Output of a DFT surrogate for real and hypothetical materials:

With ML-r2SCAN, we obtain for amorphous SiO2-Al2O3-Y2O3 (molar ratio 76.5:16.7:6.8) (remark: a learned potential made the glass) an E_form of -3.1 eV per atom.
Calculations on amorphous Ta2O5-SiO2 (molar ratio 34.2:65.8) with ML-r2SCAN (remark: a learned potential made the glass) yield an E_form of -2.9 eV per atom.